Neural-network predictions

Calculations on Zn3YS4 (space group Cmmm) with ML-r²SCAN+rVV10 yield a longitudinal sound velocity vL of 5.1 km s⁻¹.
Calculations on Ba4Bi3SbO12 (space group C2/m) with ML-DFT (r2SCAN) yield an E(VB) − E(VB−1) of 0.60 eV.
Calculations on Al8Si9P22 (space group P4212) (at 300 K) with ML-r²SCAN+rVV10 yield a frequency below which phonons contribute 90% of κL of 144 cm-1.
With ML-DFT (r2SCAN), we obtain for Pt3Ga4 (space group Ia-3d) a reflectance (λ = 633 nm) of 51 %.
Calculations on BaSbO2 (space group P4/mmm) with ML-DFT (r2SCAN) yield an optical absorption per unit volume of a small spherical particle in water between 700 and 1350 nm of 8.1 μm²/μm³.
Calculations on La3Hf4Zr10Ga2Cu6 (space group P1) with ML-DFT (r2SCAN) yield an imaginary dielectric function ε2 (interband only) at 0.75 eV of 58.
Calculations on CdRh2SnO6 (space group R3) with ML-r²SCAN+U shifted to the HSE06 gap yield an ordinary index no at 589 nm (E ⊥ c) of 2.8.
With ML-DFT (r2SCAN), we obtain for Cr2Al (space group I4/mmm) an imaginary dielectric function ε2 (interband only) at 3 eV of 22.